Neural-network predictions for possibly hypothetical materials (not calculations):

| crystal | symmetry | system | method | remark | result |
|---|---|---|---|---|---|
| titanium germanide Ti3Ge | P6_3/mmc, hexagonal | (10-10) facet | ML-r2SCAN | - | vacuum work function 4.2 eV |
| Co2Si in contact with Si(001), with Ge segregated at the interface | - | - | ML-r2SCAN | - | interface energy per unit area 0.8 J m-2 |
| NpO2 | P-1 | - | ML-r2SCAN+rVV10 | - | m_e* 8 m₀ |
| cubic SrTl(100)/hexagonal BaNiO3(11-20) | - | - | ML-r2SCAN+rVV10 | this method failed a lab check | ideal work of separation (W_sep) 2.7 J m-2 |
| Y-Cd-Ta compound Y2CdTa | Cmcm, orthorhombic | - | ML-r2SCAN, quasi-harmonic to first order | - | α_V/3 at room temperature (r2SCAN) 10 ppm/K |
| junction between Ba0.5Sr0.5TiO3 and PbSnO3 (substrate: AgTaO3(001)) | - | - | an ML model of a dielectric-dependent hybrid+SOC | this method failed a lab check | VBM of Ba0.5Sr0.5TiO3 relative to PbSnO3 -0.2 eV |
| orthorhombic Bi2TeO5(100) covered by cubic GaSb(111)A | - | - | ML-r2SCAN+rVV10 with HSE06 band edges | - | VBM of GaSb relative to Bi2TeO5 2.8 eV |
| PdTl2I2Cl4 | C2/m, monoclinic | - | ML-r2SCAN+rVV10 | - | effective mass of a hole (m*_h) 0.9 m₀ |
| W | Pm-3n | dilute Y solute | ML-r2SCAN | - | heat of solution ΔH_sol from the pure element 2.9 eV |
| CaSi in contact with ZnO(0001) | - | - | ML-r2SCAN with HSE06 band edges | this method failed a lab check | Φ_Bn -0.8 eV |
| amorphous Nb56Ta44 oxide | - | - | ML-r2SCAN+rVV10 | a learned potential made the glass | per-atom formation energy -2.9 eV per atom |
| Hg6Ge2O7(11-1) surface | C2/m, monoclinic | - | ML-r2SCAN | - | surface energy σ 0.4 J m-2 |
| orthorhombic Cu2SnTe3(101)/trigonal CdAs2O6(10-12) interface | - | - | ML-r2SCAN+rVV10 with HSE06 band edges | this method failed a lab check | Φ_Bn 0.4 eV |
| tetragonal SmSF(001) covered by orthorhombic SnS(100) | - | - | ML-r2SCAN+rVV10 with HSE06 band edges | 4f levels left out | VBM of SnS relative to SmSF 2.0 eV |
| MgTc | P4/nmm | (101) surface | ML-r2SCAN | - | vacuum work function 3.7 eV |
| Ta2SiO7 | P2_1, monoclinic | neutral Si vacancy, Si-rich limit | ML-r2SCAN | - | E_f 12.9 eV |